All results below come from a machine-learned surrogate that estimates what the named method would give; none is a calculation or measurement. Some random noise has been added.

For the Ag(111)/α-MoB-type WB(112) interface after the addition of Ti at 3.5 atoms per nm² (remark: not checked against measurements), estimated r2SCAN gives the relaxed separation work as 2.14 J/m2.
Q: What is the estimated r2SCAN+rVV10 relaxed film-substrate work of separation for a film of Cu(111) on MoO2(010) (tugarinovite structure) with Cr at 2.5 atoms per nm² at the interface (remark: this method has passed no lab check, and failed one on pairs that react)? A: 1.25 J/m2.
At the estimated r2SCAN level, the segregation energy (final minus initial energy as the dopant leaves the semiconductor interior for the best interface site) for Al at a site normally held by Si placed at the amorphous Zr0.6Tm0.4O1.54N0.17-on-Si(001) interface (remark: an idealized interface; a learned potential made the glass) is about -0.31 eV.
Modelling the nearest-neighbour configuration of the Cl-on-N substitution and a single Hf atom replacing Ga in wurtzite GaN with estimated HSE06, one finds that the pair binding energy (energy of the isolated neutral defects minus that of the neutral pair) is 0.85 eV.
For S substituting for Si immediately neighbouring Au at a site normally held by Ge in SiGe, ordered as zinc blende (the real alloy is random), the pair stabilization energy (energy saved by combining two neutral defects into a neutral complex) expected from estimated HSE06 is 1.9 eV.
For the binding energy (energy released when two neutral defects form a neutral pair) for the 1NN complex of Zn at an interstitial site with a single Cu atom replacing Ga in zinc-blende GaSb, the estimated HSE06 value is about 1.62 eV.
The segregation energy that estimated r2SCAN assigns to interstitial H at the Si(110) face beneath a layer of Sc3In (remark: an idealized interface) is -1.8 eV.
Entry for an extra Ag atom between lattice sites adjacent to the Zn-on-W substitution in bulk 2H-WSe2 (remark: all defects neutral): estimated HSE06 binding energy = 1.58 eV.
Here the relaxed work of adhesion for the W(110)/MnP-type PtSi(111) boundary decorated with O at a dose of 9.0e14 cm^-2 (remark: this method has passed no lab check, and failed one on pairs that react) is given by estimated r2SCAN+rVV10 as 1.5 J/m2.
The predicted binding energy (energy released when two neutral defects form a neutral pair) for the centre in bixbyite Sc2O3 resulting from the capture of an interstitial Hf atom by the O vacancy, using estimated HSE06, is 1.2 eV.
If estimated r2SCAN is used for interstitial N at the interface of LaC2 on Si(001) (remark: an idealized interface), the resulting dopant segregation energy (best interface site relative to the semiconductor interior, negative if the interface is preferred) is about -3.36 eV.
For reference, the estimated r2SCAN dopant segregation energy for a substitutional N atom at an interface site in the Sn/Si(111) stack (remark: an idealized interface) is -1.5 eV.
The estimated r2SCAN result for the segregation energy (minimum dopant energy over interface sites minus its energy within the semiconductor) of substitutional Al located at the Si(111)/HfNi2Si2 boundary (remark: an idealized interface) is -1.02 eV.
Density functional theory with estimated HSE06 puts the neutral complex binding energy for a single Mg vacancy directly beside substitutional As on the Mg site in rock-salt MgO at 5.1 eV.
Our estimated HSE06 estimate of the association energy (energy released on pairing, with all species neutral) for a pair of adjacent defects in SiGe, ordered as zinc blende (the real alloy is random) comprising a single Ge vacancy and substitutional In on the Si site is 1.5 eV.
For interstitial Cu at the buried interface of Ag (fcc)-covered Ge(001) (remark: an idealized interface), the dopant segregation energy expected from estimated r2SCAN is about -1.30 eV.
The estimated HSE06 data give the capture energy (drop in energy on adding one neutral interstitial to the neutral cluster) for one Au atom in an interstitial position attached to a cluster of four Sb substituted next to a vacancy in Si as 2.62 eV.
